formula, symmetry, case, method, remark, result
ordered Hg₀.₅Cd₀.₅Se₀.₅S₀.₅, R3m, Ni atom occupying a Hg lattice site (NiHg), ML-HSE06, further charges may be stable, acceptor ionization energy (0/-) 0.9 eV
AlMoO4, C2/m, (31-1) surface, ML-r²SCAN, -, surface energy γ 1.2 J m⁻²
amorphous BaTiO3 on Si3Ge, -, -, ML-r²SCAN with hybrid band edges, a learned potential made the glass; this method failed a lab check, "conduction band offset (CBO, BaTiO₃ relative to Si₃Ge) 1.7 eV"
monolayer MoSe2 on IrO2(110), -, -, ML-r²SCAN+rVV10 with HSE06 band edges, this method failed a lab check, barrier height Φ_Bn 1.5 eV